Estimates, from a fitted model

# ML-estimated energy gap [electron-volts]; ML-estimated elastic modulus E [GPa]; ML-estimated heat of formation [eV/atom]
Ge3RbS9Ta | 2.46, 35, -0.74
CoNaPS4 | 2.24, 31, -0.70
Ba3HgSe6Si | 2.24, 47, -1.52
GaCu0.85Ag0.15S2 | 2.41, 90, -0.72
Hg3SbAs0.96P0.04O3 | 1.95, 38, -0.72
Al0.13Ga0.87N | 3.64, 280, -0.84
Ba3Sc2P4S15.04Te0.96 | 2.49, 41, -1.31
CrS3 | 1.09, 90, -0.63
AuHf2Se4 | 0.83, 59, -1.17
GaRbSe2 | 2.71, 29, -1.12
KB0.79Au0.21O2 | 2.71, 46, -2.18
Cd0.8In2.1Ag0.1Te3.85S0.15 | 1.06, 36, -0.43
KNb0.9Ta0.1O3 | 3.21, 160, -2.79
Cs0.63Rb0.37SnI3 | 1.38, 18, -1.00
Cu3S6Sb2 | 1.00, 58, -0.29
TlGa0.67In0.33Se2 | 1.64, 38, -0.61